These calculated values have been blurred a little, so none is exact

We ran approximate HSE06 on Ge vacancy in rutile GeO2 (space group P42/mnm) (remark: v_Ge can rearrange into a lower defect) and found that its (−2/−3) level's depth below the conduction band minimum is 1.85 eV.

We ran approximate HSE06 on N on P's site next to Si on In's site in zinc-blende InP (space group F-43m) (remark: at or just beyond a band edge in HSE06) and found that its (+1/0) level's depth below the conduction band minimum is 0.26 eV.

When Al<sub>C</sub>-N<sub>C</sub> in cubic diamond (carbon) is calculated with approximate HSE06, the (+1/0) level's depth below the conduction band minimum is 5.12 eV.

When As<sub>N</sub>-Be<sub>Ga</sub> in gallium nitride is calculated with approximate HSE06 (remark: As_N–Be_Ga can rearrange into a lower defect), the (+2/+1) level's depth below the conduction band minimum is 3.13 eV.

We ran approximate HSE06 on N<sub>O</sub>-Va<sub>La</sub> in A-type lanthanum oxide and found that its (+2/+1) level's depth below the conduction band minimum is 3.1 eV.

When B<sub>Si</sub>-Va<sub>O</sub> in α-quartz silica is calculated with approximate HSE06, the (0/−1) level's depth below the conduction band minimum is 2.91 eV.

We ran approximate HSE06 on Ga<sub>Hf</sub>-Ti<sub>Hf</sub> in HZO (space group Pc, monoclinic) (alloy in an ordered configuration) and found that its (−1/−2) level's depth below the conduction band minimum is 1.55 eV.

When O<sub>As</sub>-Sn<sub>Ga</sub> in gallium arsenide is calculated with approximate HSE06, the (+2/0) level's depth below the conduction band minimum is 1.16 eV.

We ran approximate HSE06 on Al<sub>Ge</sub>-Ga<sub>Ge</sub> in germanium (remark: Al_Ge–Ga_Ge(0) may not be converged; Al_Ge–Ga_Ge(-1) may not be converged) and found that its (0/−1) level's depth below the conduction band minimum is 0.37 eV.

When Si<sub>Y</sub>-Va<sub>O</sub> in cubic yttrium oxide (space group Ia-3, cubic) is calculated with approximate HSE06, the (+2/+1) level's depth below the conduction band minimum is 1.39 eV.

We ran approximate HSE06 on F on O's site next to a vacancy of O in HfSiO4 (space group I41/amd) and found that its (−2/−3) level's depth below the conduction band minimum is 0.64 eV.

We ran approximate HSE06 on Va<sub>S</sub> in zinc-blende ZnS and found that its (+2/0) level's depth below the conduction band minimum is 1.84 eV.

When Sn<sub>In</sub>-Va<sub>Zn</sub> in IGZO (space group P2/m, monoclinic) (alloy in an ordered configuration) is calculated with approximate HSE06 (remark: the host may rearrange around Sn_In–v_Zn(+1); Sn_In–v_Zn can rearrange into a lower defect), the (+1/−1) level's depth below the conduction band minimum is 2.28 eV.